Wherever a method is named below, the value is a machine-learned estimate of what it would give, not a calculation or measurement. Some random noise has been added.

Note on Cd occupying one Mo site directly beside substitutional F on the Se site in 1L MoSe₂: binding energy (energy released when two neutral defects form a neutral pair) with ML-predicted HSE06 is about 2.3 eV.
For a system consisting of Hf₂Ga on SiGe(100) with Mg occupying one Si site at the interface (remark: an idealized interface), the ML-predicted r2SCAN interfacial segregation energy (energy at the preferred interface site, taking the semiconductor interior as zero) is -2.8 eV.
Using ML-predicted HSE06, we find that the association energy (positive if bound) for neutral defects for the bismuth-antimony pair (BiF–SbF) in fluorite calcium difluoride is 2.3 eV.
For Au(111) on Nb-terminated NbB₂(0001) with 3.0e14 atoms/cm² of B where the two meet (remark: not checked against measurements), the separation energy per unit area (after relaxation, impurity kept on the side that minimizes the energy) at the ML-predicted r2SCAN level of theory is 3.51 J/m2.
Entry for Al(111) bonded to Ti-terminated TiB₂(0001) with H at an areal density of 14.4 nm^-2 in between (remark: not checked against measurements): ML-predicted r2SCAN separation energy per unit area (after relaxation, impurity kept on the side that minimizes the energy) = 0.9 J/m2.
Turning to a vacancy with one Te and one B on neighbouring lattice sites in diamond cubic elemental silicon, the ML-predicted HSE06 total binding energy (neutral cluster relative to all its separate neutral parts, positive if bound) amounts to about 4.1 eV.
The predicted relaxed work of separation (cost per unit area of detaching the film, with the impurity on the more favourable face) for the interface between W(110) and Hf-terminated SrHfO₃(101) containing 1.2e15 atoms/cm² of O (remark: this method failed a lab check: a work of adhesion's change between two substrates), using ML-predicted r²SCAN+rVV10, is about 1.3 J/m2.
With exchange and correlation described by ML-predicted r2SCAN, the segregation energy per dopant atom for Zn on a host lattice site at the Si(100) face beneath a layer of Ni₃Ge (remark: an idealized interface) is about -2.3 eV.
Checked the ML-predicted HSE06 pair binding energy for neutral defects (isolated defects minus complex) for a pair made of an interstitial zirconium atom and an interstitial vanadium atom in HfO4Si (I41/amd) and got 0.8 eV.
We consider the Na_i–N_i pair in ZnO, for which the ML-predicted HSE06 association energy (positive means attraction) for neutral pair from neutral constituents is 2.5 eV.
Within the ML-predicted HSE06 approximation, the neutral-interstitial binding energy for a single Ag interstitial bound to a dopant-vacancy complex of composition SV in diamond-cubic Ge (Fd-3m) takes the value about 3.4 eV.
For B on Si's site next to interstitial Ru in diamond cubic Si (Fd-3m), the Eb (positive if bound) for neutral pair from neutral constituents expected from ML-predicted HSE06 is 1.4 eV.
The binding energy of the complex for neutral pair from neutral constituents (energy released on pairing) for S on Sb's site next to interstitial Pd in zinc-blende GaSb (F-43m), according to ML-predicted HSE06, is 0.85 eV.
In the case of an interface between a-SiO₁.₂₂N₀.₅₂ and SiGe(100) containing an extra Au atom between lattice sites (remark: an idealized interface; a learned potential made the glass), the segregation energy (best interface site versus semiconductor bulk, negative values favour pile-up) from ML-predicted r2SCAN is -1.6 eV.
Using ML-predicted r²SCAN+rVV10, we find that the relaxed work of separation for the Sb(0001)/TaSi₂(10-11) interface after the addition of 1.90 ML of C (remark: this method has passed no lab check, and failed one on pairs that react) is 0.44 J/m2.
The dopant segregation energy for one Ta atom in an interstitial position at the interface that Si(100) forms with V₃Ge (remark: an idealized interface), according to ML-predicted r2SCAN, is -3.1 eV.
